formula & space group & functional & energy of formation [eV/atom] \\
\hline
monoclinic Y$_{7}$ScP$_{8}$ & P2, #3 & ML-r²SCAN+rVV10 & -1.8 \\